Within ML-r²SCAN, CaHf4O9 (space group C2/m, #12) is found to have an estimated least direct gap slope with log volume of 0.36 eV.